In place of calculations or measurements, all entries below give a machine-learned model's estimate of what the named method would yield. Some random noise has been added.

The surrogate r2SCAN+rVV10 impurity-modified work of separation for a layer of Sn(100) on a substrate of V-ended V2AlC(0001) (211 MAX type) with N at a coverage of 1.17 ML sandwiched between them (remark: this method has passed no lab check, and failed one on pairs that react) is 1.6 J/m².
Our surrogate DFT (r2SCAN) estimate of the separation energy per unit area (after relaxation, impurity kept on the side that minimizes the energy) for Fe(110) deposited over S at an areal density of 12.5 nm^-2 on RuSi(110) (caesium chloride type) (remark: not checked against measurements) is 0.87 J/m².
Surrogate r2SCAN+rVV10 puts the work of separation (relaxed, with the impurity staying on whichever surface gives the lower energy) for Zr-ended ZrB2(0001) (aluminium diboride type) covered first with an amount of C equivalent to 0.50 ML and then with CuAu(101) (remark: this method has passed no lab check, and failed one on pairs that react) at 2.4 J/m².
Surrogate DFT (r2SCAN) relaxed film-substrate work of separation for an overlayer of Be(0001) on Nb-ended NbB2(0001) (aluminium diboride type) with C at 10.3 atoms per nm² at the buried interface (remark: not checked against measurements): 3.9 J/m².
For the work of separation after relaxation for an interface holding 1.1e15 atoms/cm² of Mg between Cr(110) and Y2SiO5(001) (X2 oxyorthosilicate type) (remark: not checked against measurements), the surrogate DFT (r2SCAN) value is 1.0 J/m².
Q: What is the surrogate r2SCAN+rVV10 relaxed interfacial work of separation for the K(110)/MoC(10-11) (tungsten carbide type) interface with S at an areal density of 8.3 nm^-2 (remark: this method has passed no lab check, and failed one on pairs that react)? A: 1.7 J/m².
[surrogate r2SCAN+rVV10] The relaxed interfacial work of separation for an interface holding Cl at a dose of 3.2e14 cm^-2 between CuZn(110) and ZrN(001) (rock salt type) (remark: this method has passed no lab check, and failed one on pairs that react) is about 1.0 J/m².
The surrogate r2SCAN+rVV10 result for the relaxed interfacial work of separation of the Mo(110)/Mo-ended Mo2B(001) (CuAl2 type) junction incorporating H at an areal density of 4.9 nm^-2 (remark: this method has passed no lab check, and failed one on pairs that react) is about 5.09 J/m².
According to surrogate DFT (r2SCAN), the work of adhesion (energy per area to part the interface into relaxed surfaces, leaving the impurity where the energy is lower) for Y2O3(110) (bixbyite type) coated with TiN(001), with 0.33 ML of Zr at the boundary (remark: not checked against measurements) equals 1.4 J/m².
The value we adopt for the surrogate r2SCAN+rVV10 relaxed separation work of the Fe(110)/Pt-ended PtCoO2(0001) (delafossite type) junction incorporating C at 2.9 atoms per nm² (remark: this method has passed no lab check, and failed one on pairs that react) is about 5.4 J/m².
We consider the Bi(0001)-on-YVO4(100) (zircon type) interface carrying Al at 3.7 atoms per nm² (remark: not checked against measurements), for which the surrogate DFT (r2SCAN) relaxed work of adhesion is 0.5 J/m².
We consider the Bi(0001)/W-ended W2B(001) (CuAl2 type) stack with 2.29 ML of H between the layers (remark: this method has passed no lab check, and failed one on pairs that react), for which the surrogate r2SCAN+rVV10 relaxed interfacial work of separation is 1.05 J/m².
